Estimated by a model fitted to DFT

1. molybdenite (moly disulfide) (space group P63/mmc), Be-Cl pair (Be_Mo–Cl_S): ML-predicted HSE06 (remark: shallow levels aren't counted) E(-1/0) - E_VBM 0.16 eV
2. alpha-aluminum(III) oxide (space group R-3c), Zn-Na pair (Zn_Al–Na_i): ML-estimated HSE06 (remark: shallow levels aren't counted) E(+1/+2) - E_VBM 0.21 eV
3. monoclinic hafnium(IV) oxide (space group P21/c), Be-Ni pair (Be_Hf–Ni_i): ML-HSE06 (remark: shallow levels aren't counted) E(-1/0) - E_VBM 2.94 eV
4. monoclinic ZrO2 (space group P21/c), Ti on Zr's site next to interstitial K: estimated HSE06 (remark: shallow levels aren't counted) E(+1/+2) - E_VBM 0.32 eV
5. rutile titanium(IV) oxide (space group P42/mnm), Ag-Ga pair (Ag_Ti–Ga_Ti): surrogate HSE06 (remark: shallow levels aren't counted) E(0/+1) - E_VBM 0.3 eV
6. 4H-SiC (space group P63mc), Pd on Si's site next to Te on Si's site: estimated HSE06 (remark: shallow levels aren't counted) E(0/+1) - E_VBM 1.68 eV
7. monoclinic gallium sesquioxide, B-Be pair (B_Ga–Be_Ga): ML-HSE06 (remark: shallow levels aren't counted) E(+1/+2) - E_VBM 0.41 eV
8. tetragonal rutile tin(IV) oxide, La-N pair (La_Sn–N_O): estimated HSE06 (remark: shallow levels aren't counted) E(+1/+2) - E_VBM 1.27 eV